Machine-learning estimates, not calculations

Formula & Symmetry & System & Functional & Remark & Result \\
\hline
S2W & P6_3/mmc & vanadium interstitial migration, bulk 2H, +2 charge state & surrogate r2SCAN & - & migration barrier 1.4 eV \\
diamond (C) & - & defect pair of Si at a substitutional site and vanadium at a substitutional site & estimated HSE06 & - & binding energy (positive if they attract) (Fermi level at mid-gap) -1.35 eV \\
zinc-blende SiGe & - & single Pd atom replacing Ge with Au substituting for Si as its nearest neighbour, an ordered alloy & estimated HSE06 & - & binding energy when E_F lies at mid-gap 1.06 eV \\
bulk hexagonal BN & - & Zr replacing a B atom next to an O_i interstitial & ML-predicted HSE06 & shallow levels aren't counted & transition level above valence band (+1/-1) 2.03 eV \\
ferroelectric orthorhombic HfO2 & - & one Si atom in place of a host O atom immediately neighbouring the Zr-on-Hf substitution & ML-HSE06 & - & binding energy (positive if they attract) (Si_O(+2) + Zr_Hf(0) → Si_O–Zr_Hf(+2)) 0.18 eV \\
zinc-blende GaP & F-43m & C on P's site next to O on P's site & ML-estimated HSE06 & - & complex binding energy for total charge -1 0.15 eV \\
CaF2 & Fm-3m & vacant F site directly beside a single O atom replacing F & ML-estimated HSE06 & - & fixed-charge binding energy (q = -1) 0.11 eV \\
MgO & Fm-3m & Be_i defect in the first coordination shell of Mn occupying one Mg site & estimated HSE06 & - & complex binding energy for total charge +4 -1.46 eV \\
low quartz (SiO2) & - & As on the Si sublattice immediately neighbouring the Cr interstitial & surrogate HSE06 & - & energy lowering upon pairing, As_Si(+1) + Cr_i(+1) → As_Si–Cr_i(+2) -0.67 eV \\
hexagonal La2O3 & - & Ta in place of one La atom paired with Ti on the La site & ML-HSE06 & - & binding energy of the neutral pair 0.48 eV \\
Hf0.5Zr0.5O2 in hafnia's polar orthorhombic form, with Hf and Zr in alternate (001) planes & - & Al_Hf-P_Hf pair & ML-estimated HSE06 & - & binding energy (positive if they attract) (Al_Hf(-1) + P_Hf(+1) → Al_Hf–P_Hf(0)) 0.71 eV \\
wurtzite AlN & - & As_i(+3) & ML-estimated r2SCAN & - & long-range migration barrier 1.59 eV \\
zinc-blende InP & - & Ti atom at an interstitial site in the 0 charge state & ML-r2SCAN & - & migration barrier 1.14 eV \\
bixbyite In2O3 & - & complex of molybdenum at an indium site and interstitial hydrogen & ML-predicted HSE06 & - & binding energy evaluated at the host's own trapped hole's level -0.93 eV \\
wurtzite BeO & - & substitutional N on the O site paired with Mg substituting for Be at nearest-neighbour distance & ML-predicted HSE06 & - & fixed-charge binding energy (q = -3) -1.03 eV \\
zinc-blende GaSb & - & F_Sb-Nb_Ga complex & ML-HSE06 & shallow levels aren't counted & (0/-2) level measured from the valence band maximum 0.64 eV \\